Machine-learning estimates, not calculations

Within ML-estimated r2SCAN+rVV10, Ti(0001) (P6₃/mmc) on a Rb₂S₃(110) (Cmc2₁) substrate (remark: this method failed a lab check: work of separation) is found to have a W_sep of 2.5 J m⁻². Within ML-estimated r2SCAN+rVV10, Pb(111) (Fm3̄m) on a TiO₂(100) (P4₂/mnm) substrate (remark: this method failed a lab check: work of separation) is found to have a W_sep of 0.5 J m⁻².